Surrogate-model predictions for possibly hypothetical materials (not calculations):

We ran ML-r²SCAN on MoIr3 on SiGe(110) and found that its interface energy per unit area is 0.48 J/m^2.